Q: What does ML-r2SCAN meta-GGA give for IrScSr$_{2}$O$_{6}$ (space group Fm$\bar{3}$m, cubic) (remark: without LO-TO splitting)?
A: The maximum zone-center phonon frequency (no LO-TO splitting) is 820 cm^-1.

Task: estimate the ML-r2SCAN meta-GGA result for MgLaGe (space group P$\bar{6}$2m, hexagonal) (remark: without LO-TO splitting).
Answer: maximum zone-center phonon frequency (no LO-TO splitting) 262 cm^-1

Task: estimate the ML-r2SCAN meta-GGA result for WTe3O12 (space group P2) (remark: without LO-TO splitting).
Answer: maximum zone-center phonon frequency (no LO-TO splitting) 926 cm^-1

Q: What does ML-r2SCAN meta-GGA give for TiSc$_{3}$As$_{4}$ (space group P2$_{1}$, monoclinic) (remark: without LO-TO splitting)?
A: The maximum zone-center phonon frequency (no LO-TO splitting) is 291 cm^-1.